# Learned estimates of DFT results for known or invented materials (not calculations)

According to ML-r2SCAN+rVV10 with HSE06 band edges, KI(110) with a Cu2GeSe3(010) overlayer has a barrier height for holes going from Cu2GeSe3 to KI of 1.69 eV.

According to ML-r2SCAN+rVV10, the SnS2(0001)/RuAl(110) interface (remark: this method failed a lab check) has a work per unit area to separate the interface into two free surfaces of 2.41 J m⁻².

At the ML-DFT (r2SCAN) level, orthorhombic Y3Pa3Ge2Si9 (Imm2, no. 44) shows an ωp of 2.86 eV.

At the ML-DFT (r2SCAN) level, the (001) facet of orthorhombic Co7Au4Si (Immm, no. 71) shows a surface energy of 0.96 J m⁻².

At the ML-DFT (r2SCAN) level, monoclinic Sc4Ni2O (P2_1/m, no. 11) shows an ωp of 2.12 eV.

According to ML-r2SCAN with HSE06's shift, amorphous Ga18Sb12Te70 (remark: a learned potential made the glass; this method failed a lab check) has an estimated band gap energy by the Tauc method of 0.69 eV.

According to ML-hybrid DFT (HSE06), triclinic Ca2GaAlS5 (P1, no. 1) has an estimated bandgap of 3.38 eV.

According to ML-DFT (r2SCAN), monoclinic Ca9In2Ga4P12 (C2/c, no. 15) has a shear modulus of 36.9 GPa.

At the ML-r2SCAN+rVV10 level, Pd(001) on MnP-structured NiGe(111) (remark: this method failed a lab check) shows a reversible work per unit area to separate the interface into two free surfaces of 3.50 J m⁻².

According to ML-DFT (r2SCAN), the (30-1) surface of Tm2S3 (P21/m) (remark: 4f levels left out) has an IP of 6.41 eV.

At the ML-DFT (r2SCAN) level, orthorhombic Sr4Mn3Cd6O15 (Pmmm, no. 47) shows a shear modulus of 55 GPa.

According to ML-r2SCAN with HSE06 band edges, ZnSe(001) contacted by TiCu2Al (remark: this method failed a lab check) has a Schottky barrier height for electrons of 0.91 eV.

According to ML-DFT (r2SCAN), amorphous Hf75La19Si6 oxide (remark: a learned potential made the glass) has a static relative permittivity εr of 19.2.

According to ML-r2SCAN on a learned potential's paths, Fe vacancy migration in hexagonal Fe3Co7Te3 (P6_3/mmc, no. 194) (path: the easiest) has an Em of 1.26 eV.

According to ML-DFT (r2SCAN), the (31-2) surface of Ca2La3N4 (C2/m) has a surface energy of 0.60 J m⁻².

According to ML-DFT (r2SCAN), monoclinic aluminum arsenate (P2_1/c, no. 14) has an εs of 10.1.

At the ML-r2SCAN+rVV10 with HSE06 band edges level, RuAl(110) on SiO2(110) (rutile type) shows a Schottky barrier height for electrons of 3.63 eV.

According to ML-r2SCAN+rVV10, triclinic Y7Ta3W4O30 (P-1, no. 2) has a bulk modulus B of 148 GPa.

According to ML-DFT (r2SCAN), the (301) surface of LaSr4Si2 (P42/mnm) has a surface energy of 0.58 J m⁻².

According to ML-GW (G0W0@r2SCAN), monoclinic HfZrCo2Sb2 (Pm, no. 6) has an estimated bandgap of 1.34 eV.

At the ML-DFT (r2SCAN) level, the (001) facet of monoclinic In2NiP (P2_1/m, no. 11) shows a surface energy of 0.50 J m⁻².

At the ML-r2SCAN, quasi-harmonic to first order level, monoclinic CaY3Al6Rh12Au2 (C2/m, no. 12) shows a mean linear thermal expansion coefficient at 300 K from r2SCAN of 9.6 ppm/K.

At the ML-HSE06+D3 level, orthorhombic KHgInAs2 (Pnma, no. 62) shows an estimated bandgap of 0.24 eV.

According to ML-hybrid DFT (HSE06), the point defect Tb(Cd) in trigonal K2CdSiTe4 (P-3m1, no. 164) (remark: further charges may be stable; 4f levels left out) has a (+1/0) CTL above the VBM of 1.19 eV.